Throughout this document, values are a machine-learned model's estimates of what the named functional would produce, not calculations or measurements. Some random noise has been added.

We consider Zn at an interstitial site at the interface of TiC on Si(111) (remark: an idealized interface), for which the ML-estimated r2SCAN interface segregation energy (lowest-energy interface site minus semiconductor bulk site) is about -2.07 eV.
System: one C atom in an interstitial position at the interface that Ge(111) forms with Li (remark: an idealized interface); functional: ML-estimated r2SCAN; minimum segregation energy (interface minus semiconductor interior, at the most favourable site): -2.05 eV.
For the segregation energy per atom (most stable interface position minus a position inside the semiconductor) for one Cr atom in an interstitial position at the Pt3Sn/Ge(001) interface (remark: an idealized interface), the ML-estimated r2SCAN value is -2.30 eV.
The value we adopt for the ML-estimated r2SCAN bulk-to-interface segregation energy of an interface between IrO2 (rutile type) and Si(111) containing a substitutional C atom (remark: an idealized interface) is -1.8 eV.
Result for Mn at an interstitial site at the interface of ZrGe2 on Ge(001) (remark: an idealized interface), ML-estimated r2SCAN level, bulk-to-interface segregation energy: about -3.80 eV.
If you need the best-site segregation energy for a single Sc interstitial located at the Ge(001)/TiAl2 (relaxed from COD 1528043) boundary (remark: an idealized interface), ML-estimated r2SCAN gives -1.9 eV.
With ML-estimated r2SCAN, the segregation energy (minimum dopant energy over interface sites minus its energy within the semiconductor) for substitutional Sn where Al meets SiGe(001) (remark: an idealized interface) is -0.65 eV.
The interfacial dopant segregation energy for an interface between ScPd and Ge(001) containing W at an interstitial site (remark: an idealized interface), according to ML-estimated r2SCAN, is -2.9 eV.
Q: What is the ML-estimated r2SCAN interfacial segregation energy (energy at the preferred interface site, taking the semiconductor interior as zero) for a single Na interstitial at the interface that Si(111) forms with Ta2B (remark: an idealized interface)? A: -1.8 eV.
In the case of an extra Au atom between lattice sites at the buried interface of Ir-covered Si(111) (remark: an idealized interface), the segregation energy (dopant energy at the best interface site minus that inside the semiconductor) from ML-estimated r2SCAN is about -2.4 eV.
